Surrogate-model predictions

ML-predicted r²SCAN+rVV10 predicts that NiSi(111) (Pnma) with a PdHg(111) (P4/mmm) overlayer has a work of separation W_sep of 2.94 J/m^2.
ML-predicted r²SCAN+rVV10 gives the Al(111)–SrO(001) interface (remark: this method failed a lab check: a work of adhesion's change between two substrates) a work of separation W_sep of 0.99 J/m^2.
ML-predicted r²SCAN+rVV10 gives CuInSe2(110) (I-42d) with a PrScO3(100) (Pnma) overlayer a work of separation W_sep of 1.12 J/m^2.
ML-predicted r²SCAN+rVV10 predicts that LaCuOSe(102) (P4/nmm) with a CuS2(110) (Pa-3) overlayer (remark: this method failed a lab check: work of separation) has a work of separation W_sep of 0.74 J/m^2.
ML-predicted r²SCAN+rVV10 gives I4/mmm NbPd3(001) on R-3m KSmS2(10-11) (remark: this method failed a lab check: work of separation) a work of separation W_sep of 1.26 J/m^2.
ML-predicted r²SCAN+rVV10 gives ZrAl3(001) (I4/mmm) with an YGe(001) (Cmcm) overlayer a work of separation W_sep of 1.85 J/m^2.
ML-predicted r²SCAN+rVV10 predicts that TaTe2(20-1) (C2/m) with a Nb4AlC3(0001) (P63/mmc) overlayer has a work of separation W_sep of 1.85 J/m^2.
ML-predicted r²SCAN+rVV10 predicts that YB12(111) (Fm-3m) with a CoSi(111) (P213) overlayer has a work of separation W_sep of 4.46 J/m^2.
ML-predicted r²SCAN+rVV10 gives ScSb(100) (Fm-3m) with a Ti8C5(01-12) (R-3m) overlayer a work of separation W_sep of 2.29 J/m^2.
ML-predicted r²SCAN+rVV10 predicts that SnSe(010) (Cmcm) with an OsAs2(101) (Pnnm) overlayer has a work of separation W_sep of 1.3 J/m^2.
ML-predicted r²SCAN+rVV10 gives Mo5Si3(110) (I4/mcm) with a ScS(100) (Fm-3m) overlayer a work of separation W_sep of 1.82 J/m^2.
ML-predicted r²SCAN+rVV10 gives Fe3Al(110) (Fm-3m) with a WC(10-10) (P-6m2) overlayer a work of separation W_sep of 5.09 J/m^2.
ML-predicted r²SCAN+rVV10 predicts that Fe2O3(0001) (R-3c) with a ThS2(001) (Pnma) overlayer has a work of separation W_sep of 1.6 J/m^2.
ML-predicted r²SCAN+rVV10 gives P63/mmc Ru2B3(10-10) on F-43m CdSe(110) (remark: this method failed a lab check: work of separation) a work of separation W_sep of 1.42 J/m^2.
ML-predicted r²SCAN+rVV10 predicts that Mo3Si(100) (Pm-3n) with a ZrN(100) (Fm-3m) overlayer has a work of separation W_sep of 2.74 J/m^2.
ML-predicted r²SCAN+rVV10 gives Cmcm InI(010) on R-3m CaCN2(01-12) a work of separation W_sep of 0.33 J/m^2.
ML-predicted r²SCAN+rVV10 gives GaN(0001)A (P63mc) with a Zr2N2S(0001) (P63/mmc) overlayer a work of separation W_sep of 3.02 J/m^2.
ML-predicted r²SCAN+rVV10 gives KGa3(112) (I-4m2) with a PbF2(110) (Fm-3m) overlayer a work of separation W_sep of 0.53 J/m^2.
ML-predicted r²SCAN+rVV10 predicts that W(111) (Im-3m) with a TbHg(100) (Pm-3m) overlayer has a work of separation W_sep of 3.68 J/m^2.
ML-predicted r²SCAN+rVV10 gives Pm-3m YbIn(110) on P63/mmc Re(10-11) a work of separation W_sep of 3.21 J/m^2.
ML-predicted r²SCAN+rVV10 gives the Pt(001)–LaInO3(100) interface (remark: this method failed a lab check: a work of adhesion's change between two substrates) a work of separation W_sep of 1.89 J/m^2.
ML-predicted r²SCAN+rVV10 predicts that MgPdF6(0001) (R-3) with an Os(0001) (P63/mmc) overlayer (remark: this method failed a lab check: work of separation) has a work of separation W_sep of 3.54 J/m^2.
ML-predicted r²SCAN+rVV10 predicts that LaCuOS(001) (P4/nmm) with a MgBe2N2(10-11) (P-3m1) overlayer has a work of separation W_sep of 1.08 J/m^2.
ML-predicted r²SCAN+rVV10 gives the Cu3Au(111)–YPO4(100) interface (remark: this method failed a lab check: a work of adhesion's change between two substrates) a work of separation W_sep of 0.73 J/m^2.
ML-predicted r²SCAN+rVV10 predicts that AlGaN2(110) (Pmc21) [wurtzite (10-10)] with a CaMoO4(101) (I41/a) overlayer has a work of separation W_sep of 1.27 J/m^2.
ML-predicted r²SCAN+rVV10 gives Gd2BiO2(103) (I4/mmm) with a TaB(010) (Cmcm) overlayer a work of separation W_sep of 2.82 J/m^2.
ML-predicted r²SCAN+rVV10 gives FePt(001) (P4/mmm) with a TaNi2(112) (I4/mmm) overlayer a work of separation W_sep of 5.06 J/m^2.
ML-predicted r²SCAN+rVV10 predicts that BaWO4(101) (I41/a) with a Ru2B3(10-12) (P63/mmc) overlayer (remark: this method failed a lab check: work of separation) has a work of separation W_sep of 1.15 J/m^2.
ML-predicted r²SCAN+rVV10 gives GdGaO3(001) (Pnma) with a FeB(001) (Pnma) overlayer (remark: this method failed a lab check: work of separation) a work of separation W_sep of 2.29 J/m^2.
ML-predicted r²SCAN+rVV10 gives TaVO5(100) (Pnma) with a Bi2O2Se(112) (I4/mmm) overlayer a work of separation W_sep of 0.39 J/m^2.
ML-predicted r²SCAN+rVV10 predicts that CaNb2O6(100) (Pbcn) with a Tl(10-10) (P63/mmc) overlayer (remark: this method failed a lab check: work of separation) has a work of separation W_sep of 0.71 J/m^2.
ML-predicted r²SCAN+rVV10 gives Hf2S(10-10) (P63/mmc) with a NbC(100) (Fm-3m) overlayer a work of separation W_sep of 2.14 J/m^2.